stack of two Ir₃S₄ monolayers
functional: ML-r2SCAN+rVV10
remark: this method failed a lab check
interlayer separation energy: 0.493 J m⁻²

stack of two CuSe₂I monolayers
functional: ML-r2SCAN+rVV10
remark: this method failed a lab check
interlayer separation energy: 0.277 J m⁻²

stack of two TiTeS monolayers
functional: ML-r2SCAN+rVV10
remark: this method failed a lab check
interlayer separation energy: 0.319 J m⁻²

bilayer Ga2SeTe
functional: ML-r2SCAN+rVV10
remark: this method failed a lab check
interlayer separation energy: 0.242 J m⁻²

stack of two SnBr₂ monolayers
functional: ML-r2SCAN+rVV10
remark: this method failed a lab check
interlayer separation energy: 0.208 J m⁻²

stack of two NaInCl₄O₁₂ monolayers
functional: ML-r2SCAN+rVV10
remark: this method failed a lab check
interlayer separation energy: 0.327 J m⁻²

stack of two NaTaCl₆ monolayers
functional: ML-r2SCAN+rVV10
remark: this method failed a lab check
interlayer separation energy: 0.217 J m⁻²

stack of two Sr₂CuO₂Br₂ monolayers
functional: ML-r2SCAN+rVV10
remark: this method failed a lab check
interlayer separation energy: 0.297 J m⁻²